Rough figures, taken from calculations and perturbed at random.

According to approximate PBE0, the E(0/+2) - E_VBM for La on Zr's site next to La on Zr's site in monoclinic ZrO2 (P21/c) (remark: the host may rearrange around La_Zr–La_Zr(+2); the host may rearrange around La_Zr–La_Zr(0)) equals 0.61 eV.
Estimated E(0/+2) - E_VBM for a H interstitial defect complexed with a H interstitial defect in β-silicon nitride (approximate r2SCAN): about 0.78 eV.
Approximate r2SCAN | substitutional Ge on the La site in hexagonal lanthanum oxide (P-3m1) | E(−1/+1) - E_VBM | 2.7 eV
For a system consisting of substitutional Al on the Si site complexed with substitutional Ge on the Si site in α-quartz silica, the approximate PBE0 E(0/+1) - E_VBM is 0.2 eV.
For the E(−4/−2) - E_VBM of a vacancy of O next to a vacancy of Zr in ZrSiO4 (I41/amd) (remark: v_O–v_Zr(-4) may not be converged), approximate HSE06 yields about 4.76 eV.
If you need the E(−2/−1) - E_VBM for F on C's site next to vanadium (V, which isn't a vacancy) on Si's site in 4H-SiC (P63mc) (remark: at or just beyond a band edge in HSE06), approximate HSE06 gives about 3.3 eV.
Based on approximate r2SCAN, the E(0/+2) - E_VBM for substitutional Se on the As site complexed with substitutional Se on the As site in ZB gallium arsenide (remark: the host may rearrange around Se_As–Se_As(0); at or just beyond a band edge in HSE06) is estimated at about 1.33 eV.
Entry for substitutional W on the In site in bixbyite indium oxide (Ia-3) (remark: at or just beyond a band edge in HSE06): approximate r2SCAN E(+2/+3) - E_VBM = about 1.8 eV.
Approximate HSE06 acceptor ionization energy (−1/0) for substitutional Be on the B site complexed with a N-on-B antisite defect in h-boron nitride (P63/mmc): about 3.09 eV.
The approximate HSE06 E(+1/+2) - E_VBM for La on Zr's site next to interstitial H in monoclinic ZrO2 (P21/c) (remark: the host may rearrange around La_Zr–H_i(+2)) is about 0.8 eV.
We report the approximate HSE06 E(0/+1) - E_VBM for Sr on La's site next to interstitial H in hexagonal La2O3 (P-3m1) (remark: the host may rearrange around Sr_La–H_i(+1)) as about 0.55 eV.
Within approximate r2SCAN, the acceptor ionization energy (−1/0) for substitutional Ga on the Hf site complexed with substitutional Ti on the Hf site in ordered Hf0.5Zr0.5O2 (Pc, an ordered alloy) comes to about 0.66 eV.
